According to ML-r2SCAN with HSE06's shift, amorphous silicon magnesium aluminum oxide (Si0.46Mg0.37Al0.17O1.545) (remark: a learned potential made the glass; this method failed a lab check) has a predicted Tauc gap of 5.92 eV.
According to ML-r2SCAN with HSE06's shift, amorphous La24.2Zr16.1O41.8N17.9 (remark: a learned potential made the glass; this method failed a lab check) has a predicted Tauc gap of 3.27 eV.
At the ML-r2SCAN with HSE06's shift level, amorphous niobium germanium titanium oxide (Nb0.64Ge0.29Ti0.07O2.32) (remark: a learned potential made the glass; this method failed a lab check) shows a predicted Tauc gap of 4.35 eV.
According to ML-r2SCAN with HSE06's shift, amorphous Si40La23B22Al15 oxide (remark: a learned potential made the glass; this method failed a lab check) has a predicted Tauc gap of 6.57 eV.
At the ML-r2SCAN with HSE06's shift level, amorphous Si77Hf23 oxide (remark: a learned potential made the glass; this method failed a lab check) shows a predicted Tauc gap of 6.37 eV.
At the ML-r2SCAN with HSE06's shift level, amorphous aluminum strontium hafnium oxide (Al0.62Sr0.27Hf0.11O1.42) (remark: a learned potential made the glass; this method failed a lab check) shows a predicted Tauc gap of 5.57 eV.
At the ML-r2SCAN with HSE06's shift level, amorphous Hf33Ni28Ta22Si17 oxide (remark: a learned potential made the glass; this method failed a lab check) shows a predicted Tauc gap of 4.90 eV.
According to ML-r2SCAN with HSE06's shift, amorphous Lu64B36 oxynitride with 42% N (remark: a learned potential made the glass; this method failed a lab check) has a predicted Tauc gap of 3.84 eV.
According to ML-r2SCAN with HSE06's shift, amorphous silicon potassium zinc oxide (K/(Si+K+Zn) = 0.27, Zn/(Si+K+Zn) = 0.13) (remark: a learned potential made the glass; this method failed a lab check) has a predicted Tauc gap of 5.07 eV.
According to ML-r2SCAN with HSE06's shift, amorphous Hf94Al3Zn3 oxide (remark: a learned potential made the glass; this method failed a lab check) has a predicted Tauc gap of 5.45 eV.
At the ML-r2SCAN with HSE06's shift level, amorphous Te-La-O (cation ratio Te:La = 81:19) (remark: a learned potential made the glass; this method failed a lab check) shows a predicted Tauc gap of 3.70 eV.
According to ML-r2SCAN with HSE06's shift, amorphous Sn62Si38 oxide (remark: a learned potential made the glass; this method failed a lab check) has a predicted Tauc gap of 3.13 eV.